Estimates for ideal, clean interfaces

Compound & Functional & Work of separation [J/m²] \\
\hline
orthorhombic dimolybdenum carbide (010)/cubic tetrairon nitride (111) interface & estimated r²SCAN+rVV10 & 4.84 \\
Fm-3m Au(100) on Fm-3m Pd(111) & estimated r²SCAN+rVV10 & 3.04 \\